Learned estimates of DFT results for known or invented materials (not calculations):

When Ba$_3$Rh$_3$Ga$_8$ in Immm is calculated with ML-r2SCAN, the width of hyperbolic range is 0.00 eV.